Neural-network predictions for possibly hypothetical materials

Task: estimate the ML-r2SCAN meta-GGA result for tetragonal MgCdSi₂P₄ in I4̄, no. 82.
Answer: average lattice thermal conductivity κL at 300 K without isotope scattering (Boltzmann transport equation, r2SCAN) 14.1 W/m·K

Q: What does ML-r²SCAN with hybrid band edges give for the a-La₀.₆Mg₀.₄O₀.₇₉P₀.₃₄/Si heterojunction (remark: a learned potential made the glass; this method failed a lab check)?
A: The conduction band offset (CBO, barrier for electrons) is 1.19 eV.

Q: What does ML-r2SCAN meta-GGA give for a (112̄4)-oriented hexagonal HoFe₆Ge₆ surface in P6/mmm, no. 191?
A: The workfunction is 4.21 eV.

Q: What does ML-r2SCAN meta-GGA give for monoclinic Ca₂LaYAg₂Se₄S₂ in P2₁/c, no. 14?
A: The ε(0) is 17.3.

Task: estimate the ML-r²SCAN+rVV10 result for Fm-3m RbI(110) on Fm-3m SnTe(110) (remark: this method failed a lab check).
Answer: work of separation per unit area 0.32 J/m2

Q: What does ML-r²SCAN+rVV10 with HSE06 band edges give for the PbSe (100)/tetragonal HfO₂ (100) interface?
A: The valence band offset Ev(PbSe) − Ev(HfO₂) is 3.12 eV.

Task: estimate the ML-r²SCAN with hybrid band edges result for the a-Sr₀.₅Ta₀.₅O₁.₅N₀.₁₇/GaN heterojunction (remark: a learned potential made the glass; this method failed a lab check).
Answer: conduction band offset (CBO, barrier for electrons) 1.76 eV

Q: What does ML-r²SCAN with HSE06 band edges give for Cs on K's site in Cs3K2AgBi2 in R-3m (in the growth that favours it most) (remark: further charges may be stable)?
A: The energy of defect formation with the Fermi level at the gap centre is 0.02 eV.